# Surrogate-model predictions for real and hypothetical materials (not calculations)

ML-r²SCAN gives an amorphous SiO₂/HfO₂ gate stack with 75% V–25% Li oxide dipole layer (remark: a learned potential made the glass; this method failed a lab check; the HfO2 is largely crystalline) a ΔVT of -0.52 V.
ML-r²SCAN predicts that an amorphous SiO₂/HfO₂ gate stack with 50% Nb–50% In oxide dipole layer (remark: a learned potential made the glass; this method failed a lab check; the HfO2 is largely crystalline) has a ΔVT of -0.14 V.
ML-r²SCAN gives an amorphous SiO₂/HfO₂ gate stack with 50% Gd–50% Sr oxide dipole layer (remark: a learned potential made the glass; this method failed a lab check; the HfO2 is largely crystalline) a ΔVT of -0.86 V.
ML-r²SCAN gives amorphous SiO2/HfO2 with an oxide layer of Sn, at 10.9×10¹⁴ cations/cm² (remark: a learned potential made the glass; this method failed a lab check; the HfO2 is largely crystalline) a ΔVT of -0.02 V.
ML-r²SCAN predicts that the a-SiO₂/a-HfO₂ interface with HoO_x interlayer (remark: a learned potential made the glass; this method failed a lab check; the HfO2 is largely crystalline) has a ΔVT of -0.34 V.
ML-r²SCAN gives an amorphous SiO₂/HfO₂ gate stack with 75% Gd–25% Ce oxide dipole layer (remark: a learned potential made the glass; this method failed a lab check; the HfO2 is largely crystalline) a ΔVT of -0.48 V.
ML-r²SCAN gives an amorphous SiO₂/HfO₂ gate stack with 50% Rb–50% Tb oxide dipole layer (remark: a learned potential made the glass; this method failed a lab check; the HfO2 is largely crystalline) a ΔVT of -1.21 V.
ML-r²SCAN predicts that an amorphous SiO₂/HfO₂ gate stack with 75% Eu–25% Sc oxide dipole layer (remark: a learned potential made the glass; this method failed a lab check; the HfO2 is largely crystalline) has a ΔVT of -0.35 V.
ML-r²SCAN gives an amorphous SiO₂/HfO₂ gate stack with 75% Ca–25% W oxide dipole layer (remark: a learned potential made the glass; this method failed a lab check; the HfO2 is largely crystalline) a ΔVT of -0.67 V.
ML-r²SCAN predicts that an amorphous SiO₂/HfO₂ gate stack with 50% Ac–50% Al oxide dipole layer (remark: a learned potential made the glass; this method failed a lab check; the HfO2 is largely crystalline) has a ΔVT of -0.34 V.
ML-r²SCAN predicts that amorphous SiO2/HfO2 with an oxide layer of 75% Ca and 25% Sc (remark: a learned potential made the glass; this method failed a lab check; the HfO2 is largely crystalline) has a ΔVT of -0.69 V.
ML-r²SCAN predicts that an amorphous SiO₂/HfO₂ gate stack with 75% W–25% B oxide dipole layer (remark: a learned potential made the glass; this method failed a lab check; the HfO2 is largely crystalline) has a ΔVT of -0.21 V.
ML-r²SCAN predicts that an amorphous SiO₂/HfO₂ gate stack with 50% Ba–50% Ti oxide dipole layer (remark: a learned potential made the glass; this method failed a lab check; the HfO2 is largely crystalline) has a ΔVT of -0.78 V.
ML-r²SCAN predicts that an amorphous SiO₂/HfO₂ gate stack with 75% Ba–25% In oxide dipole layer (remark: a learned potential made the glass; this method failed a lab check; the HfO2 is largely crystalline) has a ΔVT of -1.15 V.
ML-r²SCAN predicts that the a-SiO₂/a-HfO₂ interface with BiO_x interlayer (remark: a learned potential made the glass; this method failed a lab check; the HfO2 is largely crystalline) has a ΔVT of -0.72 V.
ML-r²SCAN predicts that an amorphous SiO₂/HfO₂ gate stack with 50% Lu–50% Mg oxide dipole layer (remark: a learned potential made the glass; this method failed a lab check; the HfO2 is largely crystalline) has a ΔVT of -0.29 V.
ML-r²SCAN gives amorphous SiO2/HfO2 with an oxide layer of 75% Ag and 25% Al (remark: a learned potential made the glass; this method failed a lab check; the HfO2 is largely crystalline) a ΔVT of -0.80 V.
ML-r²SCAN predicts that an amorphous SiO₂/HfO₂ gate stack with 50% Gd–50% Pm oxide dipole layer (remark: a learned potential made the glass; this method failed a lab check; the HfO2 is largely crystalline) has a ΔVT of -0.51 V.
ML-r²SCAN gives amorphous SiO2/HfO2 with an oxide layer of 75% Y and 25% Al (remark: a learned potential made the glass; this method failed a lab check; the HfO2 is largely crystalline) a ΔVT of -0.29 V.
ML-r²SCAN predicts that amorphous SiO2/HfO2 with an oxide layer of 50% Pb and 50% Nd (remark: a learned potential made the glass; this method failed a lab check; the HfO2 is largely crystalline) has a ΔVT of -0.77 V.
ML-r²SCAN gives an amorphous SiO₂/HfO₂ gate stack with 75% V–25% Ho oxide dipole layer (remark: a learned potential made the glass; this method failed a lab check; the HfO2 is largely crystalline) a ΔVT of -0.20 V.
ML-r²SCAN predicts that an amorphous SiO₂/HfO₂ gate stack with 75% Ac–25% Ho oxide dipole layer (remark: a learned potential made the glass; this method failed a lab check; the HfO2 is largely crystalline) has a ΔVT of -0.54 V.
ML-r²SCAN gives an amorphous SiO₂/HfO₂ gate stack with 75% Ge–25% Ce oxide dipole layer (remark: a learned potential made the glass; this method failed a lab check; the HfO2 is largely crystalline) a ΔVT of -0.30 V.
ML-r²SCAN gives an amorphous SiO₂/HfO₂ gate stack with 50% Ce–50% Ca oxide dipole layer (remark: a learned potential made the glass; this method failed a lab check; the HfO2 is largely crystalline) a ΔVT of -0.63 V.